Rough figures, taken from calculations and perturbed at random.

In the case of F on O's site next to Mo on In's site in bixbyite In2O3 (Ia-3), the binding energy (positive if they attract) (between neutral defects) from approximate DFT-HSE06 is about -0.64 eV.
Modelling B_Ge or B_Si at the Ge/Si(110) interface (0.8×10¹⁴ cm⁻²) with approximate DFT-r2SCAN, one finds that the segregation energy (from the interior of Si) is about -0.26 eV.
Estimated segregation energy (from the interior of InP) for Te in place of As or P at the interface of In0.5Al0.5As on InP(001) (1.43×10¹⁴ per cm²) (approximate DFT-r2SCAN): 0.03 eV.
Applied to a substitutional Be impurity (Ge or Si site) at the Si₀.₇₅Ge₀.₂₅-on-Si(110) interface (1.19×10¹⁴ cm⁻²) (remark: the alloy is an ordered stand-in), approximate DFT-r2SCAN gives the segregation energy (from the interior of Si0.75Ge0.25) as about 0.05 eV.
For the lowest energy found relative to the nearest pair (charge +2, 5.02 Å apart) for the vacancy–hafnium complex (V_O–Hf_Zr) in monoclinic ZrO₂, the approximate DFT-r2SCAN value is 0.0 eV.
Checked the approximate r2SCAN+rVV10 with HSE06 band edges valence offset (film less substrate) for monoclinic Nb₂O₅(100) deposited on orthorhombic YScO₃(110) and got -0.74 eV.
At the approximate DFT-HSE06 level, the binding energy (positive if they attract) (between neutral defects) for the vacancy–tungsten complex (V_Ga–W_In) in ZnGaInO₄ (P2/m, ordered alloy) (remark: W_In–v_Ga(0) can rearrange into a lower defect; W_In–v_Ga can rearrange into a lower defect; the host may rearrange around v_Ga(0); v_Ga can rearrange into a lower defect) is 6.07 eV.
Approximate DFT-HSE06 binding energy (positive if they attract) (between neutral defects) for a boron–arsenic divacancy (V_B–V_As) in cubic BAs (remark: v_As–v_B can rearrange into a lower defect; v_As(0) can rearrange into a lower defect): about 2.93 eV.
Approximate DFT-r2SCAN predicts the migration barrier (along [0 1 0]) for Ge migration by the interstitial mechanism in Ga2O3 (C2/m, β-phase, charge +2) to be 0.87 eV.
The approximate DFT-HSE06 data give the binding energy (positive if they attract) (Fermi level at the conduction band's bottom) for N on Si's site next to Te on Si's site in diamond cubic Si (Fd-3m) as about 1.91 eV.
For the vacancy–sulfur complex (V_Ga–S_O) in beta-Ga₂O₃ (remark: S_O–v_Ga(+3) can rearrange into a lower defect; S_O–v_Ga can rearrange into a lower defect; v_Ga(+1) can rearrange into a lower defect; the host may rearrange around v_Ga(+1); v_Ga can rearrange into a lower defect), we find the approximate PBE0 binding energy (positive if they attract) (S_O(+2) + v_Ga(+1) → S_O–v_Ga(+3)) to be about 6.55 eV.
Using approximate DFT-r2SCAN, we find that the solute-vacancy binding energy (positive if they attract) for titanium-vacancy-assisted migration of titanium-site vanadium in Ti (P6₃/mmc, hcp) (remark: The search reached its limit of time before it had tried every likely hop, so a lower path is likelier than usual) is about 0.1 eV.
With approximate DFT-r2SCAN, the top of the highest hop in which the guest moves for hafnium-vacancy-assisted migration of hafnium-site niobium in HfO₂ (P2₁/c, monoclinic, 3- charge state) is about 3.3 eV.
In this work, the work of separation for hexagonal V₂AlC(0001) on tetragonal Ti₄O₅(100) at the approximate r2SCAN+rVV10 level is 3.65 J/m².
Entry for cobalt-vacancy-assisted migration of cobalt-site titanium in Co (P6₃/mmc, hcp): approximate DFT-r2SCAN migration barrier (in all three dimensions) = 0.7 eV.
